Surrogate-model predictions

NbRu(101) deposited on B₆As(101̄1) by surrogate r2SCAN+rVV10 (remark: this method failed a lab check: work of separation) => work of separation 4.03 J/m²
LiAlSi(110) deposited on BaAgSb(101̄0) by surrogate r2SCAN+rVV10 => work of separation 0.73 J/m²
HoRh(100) deposited on KNdTe₂(0001) by surrogate r2SCAN+rVV10 (remark: this method failed a lab check: work of separation) => work of separation 0.44 J/m²
BaSe(100) deposited on cubic GeTe(100) by surrogate r2SCAN+rVV10 => work of separation 0.43 J/m²
Ti₅Si₄(100) deposited on KN₃(100) by surrogate r2SCAN+rVV10 (remark: this method failed a lab check: work of separation) => work of separation 1.09 J/m²
MgPSe₃(0001) deposited on CdCl₂(0001) by surrogate r2SCAN+rVV10 => work of separation 0.21 J/m²
TaS₂(0001) deposited on TlInS₂(0001) by surrogate r2SCAN+rVV10 (remark: this method failed a lab check: work of separation) => work of separation 0.39 J/m²
ErMg(100) deposited on Sn(100) by surrogate r2SCAN+rVV10 => work of separation 2.43 J/m²
CdSnAs₂(100) deposited on Cu₂ZnGeTe₄(100) by surrogate r2SCAN+rVV10 => work of separation 1.56 J/m²
PrAlO₃(011̄2) deposited on WO₃(001) by surrogate r2SCAN+rVV10 => work of separation 1.84 J/m²
Nb(100) deposited on CdBr₂(0001) [4H polytype] by surrogate r2SCAN+rVV10 (remark: this method failed a lab check: work of separation) => work of separation 1.19 J/m²
PtCoO₂(011̄2) deposited on LaCuOSe(100) by surrogate r2SCAN+rVV10 (remark: this method failed a lab check: work of separation) => work of separation 0.94 J/m²